According to ML-r2SCAN+rVV10, Sn5Ge2Se4S5 (C2/m) has a bulk modulus of 28.2 GPa.